# Output of a DFT surrogate

TeO2–HfO2–Sc2O3 glass (50.5 mol% TeO2, 46.4 mol% HfO2, 3.1 mol% Sc2O3)
functional: ML-r2SCAN+rVV10
remark: a learned potential made the glass
mass density ρm: 6.77 g/cm³

glassy Co52Hf20Fe16P12
functional: ML-DFT-r2SCAN
remark: a learned potential made the glass
mass density ρm: 10.14 g/cm³

Te48Se32In20 glass
functional: ML-r2SCAN+rVV10
remark: a learned potential made the glass
mass density ρm: 5.58 g/cm³

TiO2–La2O3–Al2O3 glass (62.1 mol% TiO2, 24.8 mol% La2O3, 13.1 mol% Al2O3)
functional: ML-r2SCAN+rVV10
remark: a learned potential made the glass
mass density ρm: 4.83 g/cm³

amorphous Pb54Ga26In20 oxide
functional: ML-r2SCAN+rVV10
remark: a learned potential made the glass
mass density ρm: 7.37 g/cm³

Te60Ge22Sb18 glass
functional: ML-r2SCAN+rVV10
remark: a learned potential made the glass
mass density ρm: 5.66 g/cm³

Sn0.95La0.05O0.79N0.79 glass
functional: ML-r2SCAN+rVV10
remark: a learned potential made the glass
mass density ρm: 6.39 g/cm³

amorphous Co51P36Fe13
functional: ML-DFT-r2SCAN
remark: a learned potential made the glass
mass density ρm: 7.17 g/cm³

Ga2O3-SiO2 glass (molar ratio 94.2:5.8)
functional: ML-r2SCAN+rVV10
remark: a learned potential made the glass
mass density ρm: 5.14 g/cm³

Ge0.8Y0.11Sr0.09O0.93N0.62 glass
functional: ML-r2SCAN+rVV10
remark: a learned potential made the glass
mass density ρm: 4.75 g/cm³

amorphous Ta50Al28Si22 oxide
functional: ML-r2SCAN+rVV10
remark: a learned potential made the glass
mass density ρm: 5.39 g/cm³

amorphous Si64Al36 oxynitride with 33% N
functional: ML-r2SCAN+rVV10
remark: a learned potential made the glass
mass density ρm: 2.81 g/cm³

SnO2/In2O3-doped ZnO glass (16.3 mol% SnO2 and 2 mol% In2O3)
functional: ML-r2SCAN+rVV10
remark: a learned potential made the glass
mass density ρm: 5.91 g/cm³

In2O3–ZnO–HfO2 glass (44.9 mol% In2O3, 30.4 mol% ZnO, 24.6 mol% HfO2)
functional: ML-r2SCAN+rVV10
remark: a learned potential made the glass
mass density ρm: 7.19 g/cm³

Ge68Se19Ga13 glass
functional: ML-r2SCAN+rVV10
remark: a learned potential made the glass
mass density ρm: 5.13 g/cm³

ZrO2-La2O3 glass (molar ratio 87.6:12.4)
functional: ML-r2SCAN+rVV10
remark: a learned potential made the glass
mass density ρm: 5.68 g/cm³

Al0.63Si0.25B0.12O1.51N0.08 glass
functional: ML-r2SCAN+rVV10
remark: a learned potential made the glass
mass density ρm: 2.79 g/cm³

ZnO–SnO2–Ga2O3 glass (57.3 mol% ZnO, 34.6 mol% SnO2, 8.1 mol% Ga2O3)
functional: ML-r2SCAN+rVV10
remark: a learned potential made the glass
mass density ρm: 6.00 g/cm³

amorphous Co73Al12Zr15
functional: ML-DFT-r2SCAN
remark: a learned potential made the glass
mass density ρm: 7.72 g/cm³

ZnO–SiO2–SnO2 glass (50 mol% ZnO, 40 mol% SiO2, 10 mol% SnO2)
functional: ML-r2SCAN+rVV10
remark: a learned potential made the glass
mass density ρm: 4.18 g/cm³

amorphous Ge38Al12S30Te20
functional: ML-r2SCAN+rVV10
remark: a learned potential made the glass
mass density ρm: 4.21 g/cm³

amorphous Bi59Al35Fe6 oxide
functional: ML-r2SCAN+rVV10
remark: a learned potential made the glass
mass density ρm: 7.02 g/cm³

amorphous Ti60Co40 oxide
functional: ML-r2SCAN+rVV10
remark: a learned potential made the glass
mass density ρm: 4.43 g/cm³

amorphous Hf68La25Al7 oxynitride with 76% N
functional: ML-r2SCAN+rVV10
remark: a learned potential made the glass
mass density ρm: 8.64 g/cm³